| formula | theory | density ρ [g cm⁻³] |
|---|---|---|
| amorphous As10Sb11Se79 | an ML model of a learned potential | 4.5 |
| amorphous La₂O₃-SiO₂-TiO₂ (36.1 mol% La₂O₃ and 6.8 mol% TiO₂, balance SiO₂) | an ML model of a learned potential | 4.7 |
| amorphous Al₂O₃-Ta₂O₅-SiO₂ (29.8 mol% Ta₂O₅ and 24.6 mol% SiO₂, balance Al₂O₃) | an ML model of a learned potential | 4.6 |
| amorphous Si62Al33Mg5 oxide | an ML model of a learned potential | 2.4 |
| amorphous As₅₄Te₃₇Ge₉ | an ML model of a learned potential | 5.1 |
| amorphous Se₆₂Ge₃₀Si₈ | an ML model of a learned potential | 4.0 |
| amorphous As31Te12Ga51S6 | an ML model of a learned potential | 4.8 |
| amorphous Y47Si45Sc8 oxynitride with 37% N | an ML model of a learned potential | 4.2 |
| amorphous Si₀.₇Al₀.₃O₀.₉₄N₀.₆ | an ML model of a learned potential | 2.7 |
| amorphous Al₀.₅₂Si₀.₃₆Ti₀.₁₂O₁.₄₄N₀.₂ | an ML model of a learned potential | 2.8 |
| amorphous Al₂O₃-TiO₂ (46.2 mol% TiO₂, balance Al₂O₃) | an ML model of a learned potential | 3.4 |
| amorphous La₂O₃-Al₂O₃-SiO₂-TiO₂ (28.8 mol% SiO₂, 23.2 mol% Al₂O₃ and 11.2 mol% TiO₂, balance La₂O₃) | an ML model of a learned potential | 4.6 |
| amorphous MgO-Al₂O₃-SiO₂ (18.9 mol% SiO₂ and 18.3 mol% Al₂O₃, balance MgO) | an ML model of a learned potential | 2.8 |
| amorphous S₄₆Te₂₆Sb₂₄Ge₄ | an ML model of a learned potential | 4.5 |
| amorphous Si88Y12 oxynitride with 12% N | an ML model of a learned potential | 2.7 |
| amorphous La39Si35Al14Mg12 oxide | an ML model of a learned potential | 4.3 |
| amorphous Te19Si13S42Se26 | an ML model of a learned potential | 3.3 |
| amorphous SiO₂-Y₂O₃-MgO (29.6 mol% MgO and 23.5 mol% Y₂O₃, balance SiO₂) | an ML model of a learned potential | 3.8 |
| amorphous La₂O₃-SiO₂-Ta₂O₅ (21.4 mol% SiO₂ and 5.4 mol% Ta₂O₅, balance La₂O₃) | an ML model of a learned potential | 5.9 |
| amorphous AlSiLaOxNy (Al:Si:La = 76:20:4, O:N = 60:40) | an ML model of a learned potential | 3.2 |
| amorphous Y₂O₃-doped SiO₂ (4.2 mol% Y₂O₃) | an ML model of a learned potential | 2.4 |
| amorphous Ta₂O₅-doped SiO₂ (9.9 mol% Ta₂O₅) | an ML model of a learned potential | 3.1 |
| amorphous S₇₀Ge₂₅Si₅ | an ML model of a learned potential | 2.2 |
| amorphous GaO₀.₈₃N₀.₄₅ | an ML model of a learned potential | 4.4 |
| amorphous La40Si39Ta21 oxynitride with 39% N | an ML model of a learned potential | 5.7 |
| amorphous Al₂O₃/MgO/La₂O₃-doped SiO₂ (5.4 mol% Al₂O₃, 5.4 mol% MgO and 3.3 mol% La₂O₃) | an ML model of a learned potential | 2.5 |
| amorphous As22Nb26Ge14Se27Te11 | an ML model of a learned potential | 4.8 |
| amorphous Si70La27Ti3 oxynitride with 24% N | an ML model of a learned potential | 3.8 |
| amorphous La₂O₃-SiO₂-Ta₂O₅-TiO₂ (32.1 mol% SiO₂, 15.3 mol% TiO₂ and 9.9 mol% Ta₂O₅, balance La₂O₃) | an ML model of a learned potential | 5.6 |
| amorphous Al₂O₃-SiO₂-La₂O₃ (30.5 mol% Al₂O₃ and 22.1 mol% La₂O₃, balance SiO₂) | an ML model of a learned potential | 3.9 |
| amorphous Si₀.₄₅Mg₀.₄₃Y₀.₁₂O₁.₁₂N₀.₂₆ | an ML model of a learned potential | 3.1 |
| amorphous Ti49Cr33Sc18 oxide | an ML model of a learned potential | 4.0 |